Estimates for ideal, clean interfaces

With ML-r²SCAN+rVV10, we obtain for HfW2 (100) [Fd-3m] with a TmMg (100) [Pm-3m] overlayer a work of separation of 3.98 J/m².

Calculations on Co (10-10) [P6_3/mmc] with a Ti2InN (0001) [P6_3/mmc] overlayer with ML-r²SCAN+rVV10 yield a work of separation of 5.03 J/m².

With ML-r²SCAN+rVV10, we obtain for Pt (001) deposited on TaSi2 (10−11) (C40 structure) (remark: this method has passed no lab check, and failed one on pairs that react) a work of separation of 4.93 J/m².

Calculations on Hf3AlN (001) [Cmcm] with a RuB2 (001) [Pmmn] overlayer with ML-r²SCAN+rVV10 yield a work of separation of 4.04 J/m².